Formula & Space group & System & Method & Remark & Result \\
\hline
rhombohedral Mn3Li4Te8 & R-3m, No. 166 & - & ML-r²SCAN+rVV10 & - & free-carrier plasma frequency 2.76 eV \\
a-Si16As12Se72 & - & - & an ML model of a learned potential & - & ρ 3.62 g/cc \\
tetragonal ZnNa3H5 (101) & I4/mcm, No. 140 & from the bulk band edges & ML-r2SCAN & - & ionization potential (IP) 5.12 eV \\
tetragonal NbP(001) on top of trigonal CaZn2P2(0001) & - & - & ML-r²SCAN+rVV10 with HSE06 band edges & this method failed a lab check & n-type barrier height 0.72 eV \\